Learned estimates of DFT results for possibly hypothetical materials (not calculations).

the AlxGa1−xAs (x = 0.25)/ZnSe heterojunction, pseudomorphic on GaAs(001) was studied in ML-HSE06 + spin-orbit coupling (remark: this method failed a lab check), where its Ec(ZnSe) - Ec(Al0.25Ga0.75As) equals -0.12 eV. non-crystalline Ga18In13Se69 was studied in ML-r²SCAN+rVV10 (remark: a learned potential made the glass), where its energy of formation ΔEf equals -0.42 eV per atom. Within ML-r2SCAN, WRh3 on ZnO(10-10) is found to have an interface energy per unit area of 2.07 J/m². Within ML-r2SCAN, Ho3Os (Pnma) is found to have a formation energy of -0.31 eV per atom. Within ML-r²SCAN+rVV10 with HSE06 band edges, P63/mmc InSe(0001) on Ia-3 Y2O3(110) is found to have an Ev(InSe) - Ev(Y2O3) of 0.46 eV. NbVW6 (Cmmm) was studied in ML-r2SCAN, where its K0 equals 288 GPa. Within ML-r²SCAN+rVV10, Cs2Rb4In3Ag3Cl18 (Fm-3m) is found to have a mh* of 0.94 m0. W2ZrS6 (P3m1) was studied in ML-r²SCAN and r²SCAN+rVV10, where its static dielectric constant ε0 equals 13.0. Ta4TcC4 (I4/m) was studied in ML-r2SCAN, where its Drude plasma energy ħΩ_p equals 3.72 eV. Within ML-r2SCAN, a-Co77In8B15 (remark: a learned potential made the glass) is found to have a dens. of 8.50 g/cm3. O_F in Ba2InO3F (P4/nmm) was studied in ML-r²SCAN with HSE06 band edges (remark: further charges may be stable), where its (−/0) level relative to the valence band maximum equals 0.61 eV. Within ML-r²SCAN, from the Fermi surface, Ag3Zn4 (P63/m) is found to have an average plasma frequency of 7.65 eV.